CaSc2In3 (P4/mmm) was studied in ML-r²SCAN, where its estimated bandgap energy equals 0.00 eV.

Within ML-r2SCAN+rVV10 with HSE06 band edges, a hydrogen interstitial defect in monoclinic Ag2Al2SeTe3 (C2) (at the defect's most favorable μ limit) (remark: further charges may be stable) is found to have a defect formation energy E^f for a mid-gap Fermi level of 1.65 eV.

ZrO2 (−111) (baddeleyite structure) covered by Cu3Au (111) was studied in ML-r2SCAN+rVV10 with HSE06 band edges, where its Schottky barrier height for electrons equals 1.62 eV.

Within ML-r²SCAN, B and Mn on each other's sites in Mn2CuB2 (Cmmm) (charge: 0) is found to have an E_f (close antisite pair) of 3.96 eV.

Within ML-r2SCAN+rVV10, Hf-ended SrHfO3 (101) (orthorhombic perovskite type) covered by Pb (111) (remark: this method failed a lab check) is found to have a W_sep of 0.61 J/m^2.

Within ML-r²SCAN, hexagonal BeFe3Ge4 (P-6) is found to have a rigidity modulus of 72 GPa.

Rh(111) on ZrO2(100) (polar orthorhombic hafnia structure) was studied in ML-r2SCAN+rVV10 (remark: this method failed a lab check), where its W_sep equals 1.61 J/m^2.

Within ML-r2SCAN on a learned potential's paths, lithium diffusion via vacancies in monoclinic Li3O4Sb (C2/c) (ion charge: 1, path: the easiest) is found to have a migration energy of 0.42 eV.

Hf2V4Zn3C3 (C2/c) was studied in ML-r²SCAN, where its rigidity modulus equals 109 GPa.

Within ML-r²SCAN, a hexagonal Be4ScTa(0001) slab (P-6m2) is found to have a surface energy of 2.16 J/m^2.

the InAs0.125P0.5625Sb0.3125/ZnxMg1−xSe (x = 0.75) interface grown on InP(110) was studied in ML-HSE06+SOC (remark: this method failed a lab check), where its VBO (InAs0.125P0.5625Sb0.3125 relative to Zn0.75Mg0.25Se) equals 1.42 eV.

an orthorhombic Cu4Ge4Pr3(121) slab (Immm) was studied in ML-GGA-PBEsol, where its WF equals 3.76 eV.